Neural-network predictions for materials that may not exist (not calculations)

According to ML-HSE06, TaGaO4 (P-1) has an electronic dielectric constant of 4.1. According to ML-r²SCAN+rVV10, Cu(111) on B-ended AlB2(0001) (aluminium diboride structure) (remark: this method failed a lab check) has a work of separation W_sep of 3.3 J m-2. At the ML-r2SCAN level, Ti2Ta2Y (I4/mmm) shows an unscreened plasma frequency of 3.6 eV. At the ML-r²SCAN+rVV10 level, the (110) face of Np (Im-3m) shows a workfunction of 3.8 eV.